Formula & Space group & Functional & Average imaginary part of the interband relative permittivity (800–2500 nm) \\
\hline
Sc$_5$TiIn$_6$ & Immm, No. 71 & ML-r2SCAN meta-GGA & 28 \\
Ca2CrN2 & C2/m & ML-r2SCAN meta-GGA & 7 \\
SrLaZnIn & F$\bar{4}$3m, No. 216 & ML-r2SCAN meta-GGA & 35 \\
ScNi3Cu2 & Cmmm & ML-r2SCAN meta-GGA & 46 \\
Mo$_2$Zn & Fmm2, No. 42 & ML-r2SCAN meta-GGA & 44 \\
Y$_2$PdGe & Amm2, No. 38 & ML-r2SCAN meta-GGA & 26 \\
Hf$_{12}$Co$_2$Cu$_3$Te$_3$O$_{24}$ & I4/mcm, No. 140 & ML-r2SCAN meta-GGA & 2 \\
Ti$_5$Ta$_2$Al$_2$ & P$\bar{1}$, No. 2 & ML-r2SCAN meta-GGA & 47 \\